Surrogate-model predictions

Pm-3m Fe4N(111)/I4/mcm Zr2Ni(110) | estimated r2SCAN+rVV10 | work of separation 4.57 J m-2
Fm-3m Rh(110)/Fm-3m Cu(110) | estimated r2SCAN+rVV10 | work of separation 4.06 J m-2